Machine-learning estimates, not calculations

Within ML-estimated hybrid DFT (HSE06), the As–La complex (As_Hf–La_Hf) in ferroelectric orthorhombic hafnium dioxide is found to have an association energy for As_Hf[3−] + La_Hf[−] ⇌ (As_Hf–La_Hf)[4−] (positive if bound) of 0 eV.

P incorporated on the B sublattice paired with a vanadium interstitial defect in h-boron nitride was studied in surrogate hybrid DFT (HSE06), where its association energy for P_B[0] + vanadiumᵢ[0] ⇌ (P_B–vanadiumᵢ)[0] (positive if bound) equals 3.15 eV.

The Cr–N complex (Crᵢ–Nᵢ) in diamond cubic silicon was studied in surrogate hybrid DFT (HSE06), where its association energy for E_F at midgap (positive if bound) equals 1.6 eV.

The Ta–Co complex (Ta_Hf–Coᵢ) in hafnon (hafnium orthosilicate) was studied in estimated hybrid DFT (HSE06), where its association energy for Ta_Hf[−] + Coᵢ[0] ⇌ (Ta_Hf–Coᵢ)[−] (positive if bound) equals 1.24 eV.